formula & functional & remark & result \\
\hline
Fm-3m VN(100) on R-3c AlF3(01-12) & ML-r2SCAN+rVV10 with HSE06 band edges & this method failed a lab check & electron barrier 2.10 eV \\
β-Al$_{0.25}$In$_{0.5}$Ga$_{1.25}$O$_{3}$/β-Al$_{1.25}$In$_{0.25}$Ga$_{0.5}$O$_{3}$, (010) orientation, at the in-plane lattice constant of β-Fe$_{2}$O$_{3}$ & an ML model of a dielectric-dependent hybrid + SOC & this method failed a lab check & hole barrier from the first layer into the second 0.34 eV \\